Machine-learning estimates, not calculations

ML-r²SCAN+rVV10 run on cubic HfW2(111) covered by cubic VIr3(111) finished: W_sep = 6 J/m2